Estimates for ideal, clean interfaces

crystal  functional  remark  work of separation W<sub>sep</sub> [J/m²]
I4/mmm TiGa3(112) on Pm-3m HoTl(100)  ML-r2SCAN+rVV10  -  2.66
tetragonal TiAl<sub>3</sub>(001) covered by cubic ZrC(100)  ML-r2SCAN+rVV10  -  2.61
hexagonal PdTe(10-11) covered by cubic TaC(100)  ML-r2SCAN+rVV10  -  1.47
P63/mmc Ti2AlN(0001) on Cccm SrGa2Te4(010)  ML-r2SCAN+rVV10  this method failed a lab check: work of separation  1.83
rhombohedral Th<sub>3</sub>N<sub>4</sub>(0001) covered by orthorhombic Cu<sub>2</sub>SnTe<sub>3</sub>(101)  ML-r2SCAN+rVV10  this method failed a lab check: work of separation  0.88
rhombohedral RbTbS<sub>2</sub>(10-14) covered by tetragonal ZrSiSe(001)  ML-r2SCAN+rVV10  this method failed a lab check: work of separation  0.27
orthorhombic Fe3Al2Si4 (010)/cubic Cs2PtCl6 (110) junction  ML-r2SCAN+rVV10  this method failed a lab check: work of separation  1.54
AlB2-type YSi<sub>2</sub>(10-10) covered by cubic SrTl(100)  ML-r2SCAN+rVV10  -  1.73